Estimated by a model fitted to DFT

crystal; functional; remark; result
CrSi2-type TaGe2(0001)/rhombohedral B(10-11) stack; estimated r²SCAN+rVV10; this method failed a lab check: work of separation; work per unit area to separate the interface into two free surfaces 3.48 J/m²
Co(0001)/PtSi(011) (MnP type); estimated r²SCAN+rVV10; this method has passed no lab check, and failed one on pairs that react; reversible work per unit area to separate the interface into two free surfaces 3.22 J/m²
hexagonal MoC(10-10)/cubic ScPd3(111) stack; estimated r²SCAN+rVV10; -; work per unit area to separate the interface into two free surfaces 3.86 J/m²
Ba(110)/WO2(100) (tugarinovite type); estimated r²SCAN+rVV10; this method has passed no lab check, and failed one on pairs that react; reversible work per unit area to separate the interface into two free surfaces 1.63 J/m²
tetragonal PdHg(111)/cubic FeSi(110) stack; estimated r²SCAN+rVV10; this method failed a lab check: work of separation; work per unit area to separate the interface into two free surfaces 2.89 J/m²
orthorhombic ZrSi(010)/cubic CsBr(110) stack; estimated r²SCAN+rVV10; this method failed a lab check: work of separation; work per unit area to separate the interface into two free surfaces 0.35 J/m²
orthorhombic Nb2B3(010)/orthorhombic ScSi(111) stack; estimated r²SCAN+rVV10; -; work per unit area to separate the interface into two free surfaces 3.26 J/m²
rhombohedral PdCoO2(01-15)/tetragonal MgF2(110) stack; estimated r²SCAN+rVV10; this method failed a lab check: work of separation; work per unit area to separate the interface into two free surfaces 0.66 J/m²
tetragonal NbP(101)/cubic perovskite RbCaF3(100) stack; estimated r²SCAN+rVV10; this method failed a lab check: work of separation; work per unit area to separate the interface into two free surfaces 0.84 J/m²
Im-3m Na(110) on P21/m V2O5(001); estimated r²SCAN+rVV10; this method failed a lab check: work of separation; work per unit area to separate the interface into two free surfaces 2.89 J/m²
TiAl3-type NbGa3(101)/orthorhombic TiGe2(111) stack; estimated r²SCAN+rVV10; -; work per unit area to separate the interface into two free surfaces 2.51 J/m²
Zr(0001) on Si-ended Ti3SiC2(0001) (312 MAX structure); estimated r²SCAN+rVV10; this method has passed no lab check, and failed one on pairs that react; reversible work per unit area to separate the interface into two free surfaces 4.36 J/m²